Approximate values from a learned model for possibly hypothetical materials (not calculations).

With ML-r²SCAN with HSE06 band edges, we obtain for niobium replacing zirconium (Nb_{Zr}) in O8SiZr3 (I-42m, tetragonal) (remark: further charges may be stable) a (+1/0) defect level above the top of the valence band of 3.86 eV. Calculations on the hydrogen interstitial (H_{i}) in vanadium pentoxide (Pmmn, orthorhombic) with ML-r²SCAN+rVV10 with HSE06 band edges (remark: further charges may be stable) yield a (+1/0) defect level above the top of the valence band of 2.65 eV. With ML-r²SCAN with HSE06 band edges, we obtain for interstitial S in Au8SnS6 (Pna21) (remark: further charges may be stable) a (+1/0) defect level above the top of the valence band of 0.53 eV. With ML-HSE06, we obtain for Li on Mg's site in AgMg2InSe4 (Cm) (remark: further charges may be stable) a (+1/0) defect level above the top of the valence band of 0.01 eV. Calculations on oxygen replacing nitrogen (O_{N}) in cadmium germanium nitride (I-42d, tetragonal) with ML-HSE06 (remark: further charges may be stable) yield a (+1/0) defect level above the top of the valence band of 2.03 eV. With ML-DD-RSH-CAM, we obtain for a fluorine-site vacancy (V_{F}) in pentafluorophenylsilver (Cmcm, orthorhombic) (remark: further charges may be stable) a (+1/0) defect level above the top of the valence band of 0.70 eV. With ML-HSE06, we obtain for aluminum replacing zinc (Al_{Zn}) in Ag2GeS4Zn (I-4, tetragonal) (remark: further charges may be stable) a (+1/0) defect level above the top of the valence band of 2.14 eV. Calculations on barium replacing potassium (Ba_{K}) in GeKSe3Tl (C2/m, monoclinic) with ML-r²SCAN with HSE06 band edges (remark: further charges may be stable) yield a (+1/0) defect level above the top of the valence band of 1.70 eV. Calculations on chlorine replacing oxygen (Cl_{O}) in Au2O7Se2 (Pba2, orthorhombic) with ML-HSE06 (remark: further charges may be stable) yield a (+1/0) defect level above the top of the valence band of 1.98 eV. With ML-HSE06, we obtain for sulfur replacing arsenic (S_{As}) in Al2As2Ga2O9 (Pbam, orthorhombic) (remark: further charges may be stable) a (+1/0) defect level above the top of the valence band of 2.79 eV. Calculations on nitrogen replacing oxygen (N_{O}) in lutetium orthovanadate (I4_1/amd, tetragonal) with ML-r²SCAN with HSE06 band edges (remark: further charges may be stable) yield a (+1/0) defect level above the top of the valence band of 1.48 eV. With ML-r²SCAN with HSE06 band edges, we obtain for silicon replacing aluminum (Si_{Al}) in TiSi2-type Al2Ru (remark: further charges may be stable) a (+1/0) defect level above the top of the valence band of 0.57 eV.